Machine-learning estimates, not calculations

compound & symmetry & case & functional & remark & result \\
\hline
SiC & P63mc & Co in interstitial configuration [+2], 4H & surrogate HSE06 & - & migration barrier 2.43 eV \\
zinc-blende ZnS & - & Ag_Zn-Sb_Zn complex & surrogate HSE06 & shallow levels aren't counted & distance of the +1/0 level below the conduction band 3.12 eV \\
La2O3 & - & Ta interstitial in the +2 charge state, hexagonal & surrogate HSE06 & - & migration enthalpy 1.71 eV \\
diamond cubic Si & Fd-3m & 1NN complex of an extra N atom between lattice sites with Na at an interstitial site & surrogate HSE06 & shallow levels aren't counted & transition level above valence band (+2/+1) 0.06 eV \\
BeO & P63mc & vacancy-mediated Br diffusion, wurtzite, on O's site, paired with a vacancy of O, charge +3 & ML-HSE06 & - & migration energy 2.92 eV \\
alpha-Al2O3 & R-3c & complex of Fe substituting for Al and a Si_Al substitution & estimated HSE06 & - & binding energy of the neutral pair 4.03 eV \\
InGaZnO4 & P2/m & Ta on Ga's site next to interstitial Mn, an ordered alloy & ML-predicted HSE06 & shallow levels aren't counted & +2/+1 charge-state transition energy above the VBM 2.94 eV \\
HfSiO4 & I41/amd & Sr_Hf-H_i pair & surrogate HSE06 & - & binding energy for Sr_Hf(-2) + H_i(-1) → Sr_Hf–H_i(-3) -0.48 eV \\
bulk hexagonal BN & - & O on N's site next to Se on N's site & ML-predicted HSE06 & - & neutral-state association energy 1.34 eV \\
α-quartz SiO2 & - & N on O's site next to Sr on Si's site & ML-estimated HSE06 & shallow levels aren't counted & thermodynamic +1/0 level above the valence band 2.41 eV \\
ZrSiO4 & I41/amd & S migration by the vacancy mechanism, zircon-type, on O's site, paired with a vacancy of O, charge +2 & ML-predicted r2SCAN & - & migration energy 2.34 eV \\
wurtzite AlN & - & 1NN complex of one Ga atom in place of a host Al atom with La occupying one Al site & surrogate HSE06 & shallow levels aren't counted & charge transition level (+1/0) below the conduction band minimum 5.03 eV \\